Properties predicted by machine learning for possibly hypothetical materials

V(NH$_3$)$_4$(NO)Cl$_3$ (space group #107) by ML-r²SCAN+rVV10 -> energy separation to the next conduction band 0.22 eV
In2MoAs2O11 (space group P1) by ML-r2SCAN -> energy separation to the next conduction band 0.35 eV
Tl$_2$TeO$_4$ (space group #19) by ML-r2SCAN -> energy separation to the next conduction band 0.02 eV
YHS (space group P-6m2) by ML-r2SCAN -> energy separation to the next conduction band 1.51 eV
C$_{12}$H$_{11}$InIN$_3$O (space group #2) by ML-r²SCAN+rVV10 -> energy separation to the next conduction band 0.08 eV
C$_{22}$H$_{28}$Cl$_6$O$_2$Mn$_2$ (space group #2) by ML-r²SCAN+rVV10 -> energy separation to the next conduction band 0.06 eV
ZnBiO$_2$(OH) (space group #14) by ML-r2SCAN -> energy separation to the next conduction band 0.25 eV
Ruddlesden–Popper Cs$_2$PbBr$_4$ by ML-r²SCAN+rVV10 -> energy separation to the next conduction band 0.02 eV
CaSc$_2$SiO$_6$ (space group #148) by ML-r2SCAN -> energy separation to the next conduction band 0.13 eV
BaIn2SiSe2S4 (space group R3) by ML-r2SCAN -> energy separation to the next conduction band 0.80 eV
K$_3$In$_3$(PO$_4$)$_4$ (space group #15) by ML-r2SCAN -> energy separation to the next conduction band 1.00 eV
C12H8AgN2O4 (space group Cmc21) by ML-r²SCAN+rVV10 -> energy separation to the next conduction band 0.01 eV
Rb$_3$La$_3$HfS$_8$ (space group #166) by ML-r²SCAN+rVV10 -> energy separation to the next conduction band 0.14 eV
Fr2PdBr4F2 (space group C2/m) by ML-r²SCAN+rVV10 -> energy separation to the next conduction band 0.95 eV
FrNaThF$_6$ (space group #147) by ML-r2SCAN -> energy separation to the next conduction band 0.21 eV
RbK2TlCl4 (space group P2/m) by ML-r²SCAN+rVV10 -> energy separation to the next conduction band 0.80 eV